Estimated by a model fitted to DFT

1. monoclinic HfO₂, (Cuᵢ–Liᵢ) defect complex: ML-HSE06 (remark: shallow levels aren't counted) (0/-2) charge transition level above the VBM 5.6 eV
2. hafnon (HfSiO₄), (V_{Si}–Cᵢ) defect complex: ML-predicted HSE06 pairing energy (energy released on pairing) for (V_{Si}-Cᵢ)′ from V_{Si}′′′ + Cᵢ•• 6.98 eV
3. hexagonal La2O3 [P-3m1], Si on La's site next to interstitial Cu: estimated HSE06 (remark: shallow levels aren't counted) (+3/+2) charge transition level above the VBM 1.91 eV
4. 4H-SiC [P6₃mc, hexagonal], (Ta_{Si}–Cᵢ) defect complex: ML-estimated HSE06 pairing energy (energy released on pairing) for (Ta_{Si}-Cᵢ)• from Ta_{Si}• + Cᵢ× 1.18 eV
5. diamond-cubic Ge [Fd-3m], Te on Ge's site next to interstitial C: estimated HSE06 pairing energy (energy released on pairing) for (Te_{Ge}-Cᵢ)× from Te_{Ge}•• + Cᵢ′ + e⁻ 1.21 eV
6. m-ZrO₂, (La_{Zr}–Crᵢ) defect complex: ML-HSE06 pairing energy (energy released on pairing) for (La_{Zr}-Crᵢ)• from La_{Zr}′ + Crᵢ•• 0.72 eV
7. diamond cubic Si [Fd-3m], Br on Si's site next to interstitial Cl: estimated HSE06 pairing energy (energy released on pairing) for (Br_{Si}-Clᵢ)× from Br_{Si}× + Clᵢ× 1.79 eV
8. TiC [Fm-3m], Au migration by the vacancy mechanism, rock-salt, on C's site, paired with a vacancy of C: ML-predicted r²SCAN migration barrier 4.58 eV
9. 2H-AlN, (Ca_{Al}–Nb_{Al}) defect complex: estimated HSE06 pairing energy (energy released on pairing) for neutral pair from neutral constituents 3.57 eV
10. β-Ga₂O₃ [C2/m, monoclinic], (C_{Ga}–Zn_{Ga}) defect complex: ML-estimated HSE06 (remark: shallow levels aren't counted) (+2/+1) charge transition level above the VBM 0.47 eV
11. Ir [Fm-3m], Pd migration by the vacancy mechanism, fcc, on Ir's site, paired with a vacancy of Ir: ML-r²SCAN migration barrier 2.48 eV
12. wurtzite GaN [P63mc], C on Ga's site next to Lu on Ga's site: ML-predicted HSE06 pairing energy (energy released on pairing) for (C_{Ga}-Lu_{Ga})× from C_{Ga}• + Lu_{Ga}× + e⁻ 0.7 eV
13. LaAlO3 [R-3c], Mo migration by the interstitial mechanism, rhombohedral, charge +3: estimated r²SCAN migration barrier 2.06 eV
14. c-In₂O₃, (I_{O}–Mo_{In}) defect complex: surrogate HSE06 pairing energy (energy released on pairing) for (I_{O}-Mo_{In})•• from I_{O}• + Mo_{In}• -0.23 eV
15. Si2N2O [Cmc21], S on O's site next to interstitial vanadium (V, which isn't a vacancy): estimated HSE06 pairing energy (energy released on pairing) for (S_{O}-vanadiumᵢ)•• from S_{O}× + vanadiumᵢ•• 0.62 eV
16. θ-Al2O3 [C2/m], Na on Al's site next to interstitial K: estimated HSE06 (remark: shallow levels aren't counted) (0/-1) charge transition level above the VBM 1.14 eV